Predictions of a model fitted to DFT for possibly hypothetical materials:

Within ML-r2SCAN, ZnAg [Pm-3m] is found to have a largest phonon frequency in the Brillouin zone of 176 cm^-1. Ra$_2$NdScO$_5$ [No. 8] was studied in ML-r2SCAN, where its largest phonon frequency in the Brillouin zone equals 672 cm^-1. SbIrTe [No. 198] was studied in ML-r2SCAN, where its largest phonon frequency in the Brillouin zone equals 221 cm^-1. Within ML-r2SCAN, MgZnSnO$_4$ [No. 91] is found to have a largest phonon frequency in the Brillouin zone of 696 cm^-1. In$_2$CrTe$_4$ [No. 121] was studied in ML-r²SCAN+rVV10, where its largest phonon frequency in the Brillouin zone equals 212 cm^-1. KVO$_2$(TeO$_4$) [No. 19] was studied in ML-r2SCAN, where its largest phonon frequency in the Brillouin zone equals 988 cm^-1. Within ML-r2SCAN, AuPO4 [C2/c] is found to have a largest phonon frequency in the Brillouin zone of 1117 cm^-1. Within ML-r²SCAN+rVV10, BaLa2S4 [Pnma] is found to have a largest phonon frequency in the Brillouin zone of 321 cm^-1.